amorphous Ta49Ti35Sr16 oxide by ML-r2SCAN with HSE06's shift (remark: a learned potential made the glass; this method failed a lab check) -> predicted Tauc gap energy E<sub>T</sub> 4.34 eV
CuPd(110)/Mg-terminated KMgF<sub>3</sub>(001) by ML-r2SCAN+rVV10 (remark: this method failed a lab check) -> work of separation (WoS) 0.60 J m-2
amorphous In<sub>2</sub>O<sub>3</sub>-SnO<sub>2</sub>-MgO-GeO<sub>2</sub> (26.6 mol% In<sub>2</sub>O<sub>3</sub>, 22.8 mol% MgO and 12.7 mol% GeO<sub>2</sub>, balance SnO<sub>2</sub>) by ML-r2SCAN+rVV10 (remark: a learned potential made the glass) -> gravimetric density 6.09 g cm⁻³
Fe<sub>6</sub>SrGe<sub>6</sub> in P6/mmm, neutral germanium vacancy defect (v<sub>Ge</sub>), Ge-rich by ML-r²SCAN -> formation energy 1.34 eV